Estimates, from a fitted model

# ML-estimated atomic volume [Å³]; ML-estimated Debye temperature θ_D [K]; ML-estimated bulk modulus [GPa]
CBr2: 27.3, 125, 9.1
V2Cs2Li2SiO9: 15.87, 326, 37.5
Sc2S2O: 16.62, 451, 109
FeEr6Sb2 (space group P-62m): 25.8, 215, 65
Ge6V2O: 15.20, 416, 117
Al3PrH12: 10.79, 489, 31.0
Ta3H8ClBO4: 10.45, 303, 43.0
Ti2SrH2O6: 10.85, 458, 83
TiCe3As5: 22.4, 268, 81
BaSi4SO10 (space group P4/ncc): 14.79, 424, 68
Ba0.9Sr0.1Pd2: 21.4, 190, 80
FeAs0.9P0.1O4: 12.45, 432, 78
K2HIrC6N6: 17.39, 201, 17.2
Ga2LaClO4: 14.81, 379, 98
ClCu2KSe4: 24.8, 186, 27.6
Ta4SbHO12 (space group P-1): 12.15, 368, 137
BaCuTl2N6O12: 14.33, 214, 27.9
Sc2ZrBaO6: 13.00, 541, 152
Li2O9SrV3: 13.15, 393, 46.5
FeTi2NaO6: 10.83, 592, 158
V2Tl4Se11: 27.2, 137, 23.0
NbTiAs: 16.37, 400, 156
Dy0.08Y0.92MnO3: 11.98, 511, 171
Dy3Mn7B2: 15.10, 362, 110
CeCr2Cd5: 21.0, 202, 68
Na2CoW2O8: 12.00, 358, 90
Fe0.97Co0.03Br2: 25.7, 164, 20.7
Yb7InFe4Ge12: 18.89, 270, 89
Ba2Tl2.06Cu0.94O6: 15.94, 277, 104
Rb2Si3ZnS8: 25.1, 247, 23.8
Ta1.6Nb0.4SnO7: 12.59, 463, 163
Mg0.97Mn0.03H1.96: 9.66, 688, 52